Machine-learning estimates, not calculations

## LaCu2(10-11) (P6/mmm)/CdS(111)A (F-43m) stack
surrogate r²SCAN+rVV10 results
remark: this method failed a lab check: work of separation
work of interfacial separation: 1.58 J m-2

## MoSi2(001) (I4/mmm)/Nb3B4(001) (Immm) stack
surrogate r²SCAN+rVV10 results
work of interfacial separation: 4.81 J m-2

## R-3m Bi2Se3(0001) on P63/mmc Li3P(0001)
surrogate r²SCAN+rVV10 results
work of interfacial separation: 0.44 J m-2

## YRh2(111) (Fd-3m)/TaSi2(0001) (P6422) stack
surrogate r²SCAN+rVV10 results
work of interfacial separation: 3.69 J m-2

## La(001) deposited on V2C(110)
surrogate r²SCAN+rVV10 results
remark: this method has passed no lab check, and failed one on pairs that react
work of separation (WoS): 3.04 J m-2

## Cu(111) (Fm-3m)/Nb3Sn(100) (Pm-3n) stack
surrogate r²SCAN+rVV10 results
work of interfacial separation: 3.14 J m-2

## Pd(111) (Fm-3m)/SiO2(100) (I-42d) stack
surrogate r²SCAN+rVV10 results
remark: this method failed a lab check: work of separation
work of interfacial separation: 1.77 J m-2

## Cu(100) (Fm-3m)/Zr(10-11) (P63/mmc) stack
surrogate r²SCAN+rVV10 results
work of interfacial separation: 3.65 J m-2

## Ca(111) (Fm-3m)/Ba2ZnAs2(110) (Ibam) stack
surrogate r²SCAN+rVV10 results
remark: this method failed a lab check: work of separation
work of interfacial separation: 0.69 J m-2

## TiAl3(101) (I4/mmm)/Hf2Si(211) (I4/mcm) stack
surrogate r²SCAN+rVV10 results
work of interfacial separation: 3.37 J m-2

## Ta2Te3(20-1) (C2/m)/ZrO2(100) (Pca21) stack
surrogate r²SCAN+rVV10 results
remark: this method failed a lab check: work of separation
work of interfacial separation: 0.31 J m-2

## Sn2S3(001) (Pnma)/Tm2O2S(01-11) (P-3m1) stack
surrogate r²SCAN+rVV10 results
work of interfacial separation: 0.36 J m-2

## Hf2Si(211) (I4/mcm)/Hf2Ge(211) (I4/mcm) stack
surrogate r²SCAN+rVV10 results
work of interfacial separation: 3.9 J m-2

## Pnma GeS(100) on P63/mmc SrCuAs(0001)
surrogate r²SCAN+rVV10 results
work of interfacial separation: 0.83 J m-2

## PmPo(100) (Fm-3m)/WSi2(001) (I4/mmm) stack
surrogate r²SCAN+rVV10 results
work of interfacial separation: 2.08 J m-2

## P42/mnm Ti2N(110) on C2/m ZnV2O6(10-1)
surrogate r²SCAN+rVV10 results
remark: this method failed a lab check: work of separation
work of interfacial separation: 4.44 J m-2

## SrHg(111) (Pm-3m)/YOF(0001) (R-3m) stack
surrogate r²SCAN+rVV10 results
remark: this method failed a lab check: work of separation
work of interfacial separation: 0.55 J m-2

## BiO2(111) (C2/c)/NaCl(100) (Fm-3m) stack
surrogate r²SCAN+rVV10 results
work of interfacial separation: 0.41 J m-2

## NiSi(011) (Pnma)/YOF(0001) (R-3m) stack
surrogate r²SCAN+rVV10 results
remark: this method failed a lab check: work of separation
work of interfacial separation: 0.57 J m-2

## Mo3Si(100) (Pm-3n)/MgPd(110) (Pm-3m) stack
surrogate r²SCAN+rVV10 results
work of interfacial separation: 2.82 J m-2

## TaN(100) (Fm-3m)/BN(100) (F-43m) stack
surrogate r²SCAN+rVV10 results
remark: this method failed a lab check: work of separation
work of interfacial separation: 3 J m-2

## Pa-3 CuS2(100) on I4/mmm Bi2O2Se(101)
surrogate r²SCAN+rVV10 results
remark: this method failed a lab check: work of separation
work of interfacial separation: 0.41 J m-2

## LaZn5(0001) (P6/mmm)/ScGe(010) (Cmcm) stack
surrogate r²SCAN+rVV10 results
work of interfacial separation: 2.01 J m-2

## Zr5Si3(10-10) (P63/mcm)/Nb3B4(001) (Immm) stack
surrogate r²SCAN+rVV10 results
work of interfacial separation: 4.24 J m-2

## HoHg(110) (Pm-3m)/Ti3InN(111) (Pm-3m) stack
surrogate r²SCAN+rVV10 results
work of interfacial separation: 2.75 J m-2

## Fm-3m Rh(100) on R-3 BaSnF6(11-20)
surrogate r²SCAN+rVV10 results
remark: this method failed a lab check: work of separation
work of interfacial separation: 0.45 J m-2

## NbAs(101) (I41md)/V(110) (Im-3m) stack
surrogate r²SCAN+rVV10 results
work of interfacial separation: 4.05 J m-2

## Ru5Si3(110) (Pbam)/BaSrTi2O6(100) (I4mm) [perovskite (110)] stack
surrogate r²SCAN+rVV10 results
remark: this method failed a lab check: work of separation
work of interfacial separation: 1.73 J m-2

## Li(110) deposited on PdSi(011)
surrogate r²SCAN+rVV10 results
remark: this method has passed no lab check, and failed one on pairs that react
work of separation (WoS): 2.32 J m-2

## LuPd(100) (Pm-3m)/MnIr(112) (P4/mmm) stack
surrogate r²SCAN+rVV10 results
work of interfacial separation: 3.73 J m-2

## Co(0001) (P63/mmc)/PdAs2(100) (Pa-3) stack
surrogate r²SCAN+rVV10 results
work of interfacial separation: 2.54 J m-2

## R-3c LaCuO3(10-14) on P63/mmc Nb2GaC(0001)
surrogate r²SCAN+rVV10 results
work of interfacial separation: 6.09 J m-2